Calculated results with some random noise added

approximate HSE06 gives Ca on Hf's site next to Lu on Hf's site in baddeleyite-type HfO2 (remark: the host may rearrange around Ca_Hf–Lu_Hf(+1); the host may rearrange around Ca_Hf–Lu_Hf(0)) a transition level above valence band (+1/0) of 0.11 eV.
approximate HSE06 gives a C interstitial in 4H-SiC a thermodynamic charge transition level (+2/+1) from the valence band of 1.01 eV.